Li32Hf16AsN31 (P3m1, no. 156)
functional: ML-r2SCAN meta-GGA
K0: 142 GPa

Be4ZnSi12As7 (P4_2/m, no. 84)
functional: ML-r²SCAN+rVV10
K0: 82 GPa

Li3Y6Ag2Pt5 (Pm, no. 6)
functional: ML-r2SCAN meta-GGA
K0: 80 GPa

Al7TlNi7Ag7Cl43 (Fd-3m, no. 227)
functional: ML-r²SCAN+rVV10
K0: 37.5 GPa

Ti8SnMn3 (P4/mmm)
functional: ML-r2SCAN meta-GGA
K0: 109 GPa

ZrMn2Ga (Pnma, no. 62)
functional: ML-r²SCAN+rVV10
K0: 93 GPa

WRe8C (Pmn21)
functional: ML-r2SCAN meta-GGA
K0: 367 GPa

Rb7Ag4P2O9F3 (I-42d)
functional: ML-r2SCAN meta-GGA
K0: 39.5 GPa

MnCO3 (manganous carbonate) (Pnma, no. 62)
functional: ML-r2SCAN meta-GGA
K0: 99 GPa

Y8Si5As (I-4, no. 82)
functional: ML-r2SCAN meta-GGA
K0: 73 GPa

Ce4DyGe4Pd3 (P4mm, no. 99)
functional: ML-r2SCAN meta-GGA
K0: 77 GPa

KH2PO4 (P63mc)
functional: ML-r²SCAN+rVV10
K0: 32.5 GPa

Nb2Ag18Pd3Ru7 (Fmmm)
functional: ML-r2SCAN meta-GGA
K0: 141 GPa

Zr3PN (Cmcm, no. 63)
functional: ML-r2SCAN meta-GGA
K0: 180 GPa

HoTaO4 (holmium orthotantalate) (I4_1md, no. 109)
functional: ML-DFT-LDA
K0: 202 GPa

Sr5Bi3N (P6_3/mcm, no. 193)
functional: ML-r2SCAN meta-GGA
K0: 33.6 GPa